A machine-learned model estimated all of the following values to approximate the stated functional; they are not calculations or measurements. Some random noise has been added.

According to estimated HSE, the interstitial-to-cluster binding energy for a vacancy with three P on neighbouring lattice sites in α-germanium with a single Fe interstitial attached (remark: all defects neutral) equals 4.0 eV.
This section concerns Si on Sn's site next to interstitial Cl in alpha-SnO (P4/nmm), whose binding energy (positive if bound) for neutral defects in estimated HSE is 2.2 eV.
Modelling the Zn_i defect at the interface that Si(111) forms with La (fcc) (remark: an idealized interface) with estimated r²SCAN, one finds that the minimum segregation energy (interface minus semiconductor interior, at the most favourable site) is about -2.6 eV.
For the relaxed film-substrate work of separation of Ag(001) bonded to Al-terminated Ti2AlN(0001) (211 MAX structure) with 1.4e15 Mn atoms per square centimetre in between (remark: not checked against measurements), estimated r²SCAN yields 2.3 J/m².
We report the estimated r²SCAN segregation energy (dopant energy at the best interface site minus that inside the semiconductor) for an interface between LaPd3 and Si(100) containing Ag at an interstitial site (remark: an idealized interface) as -2.5 eV.
